Output of a DFT surrogate for known or invented materials (not first-principles results):

Task: estimate the ML-r²SCAN result for MgSc18Co2Ge6S42 [Pmn21].
Answer: enthalpy of formation -1.61 eV atom⁻¹